The numbers that follow are not calculations or measurements: all are machine-learned estimates of what the specified method would give. Some random noise has been added.

The binding energy (positive if they attract) (between neutral defects) that ML-estimated HSE assigns to a defect pair of Ga on the Hf site and Se on the O site in hafnium zirconate (Pc, an ordered alloy) is 2.1 eV.
In ML-estimated r²SCAN, the separation energy per unit area (after relaxation, impurity kept on the side that minimizes the energy) associated with the Pt(111)/corundum-type Al2O3(11-20) interface after the addition of 0.36 ML of Cr (remark: not checked against measurements) is about 0.9 J/m².
Method: ML-estimated HSE; property: binding energy (positive if they attract) (between neutral defects); structure: a vacancy of O next to Y on Zn's site in InGaZnO4 (P2/m, an ordered alloy); value: -0.7 eV.
Based on ML-estimated HSE, the binding energy for neutral pair from neutral constituents (positive means attraction) for Pd_i-Ag_Ge in diamond-cubic germanium is estimated at about 1.40 eV.
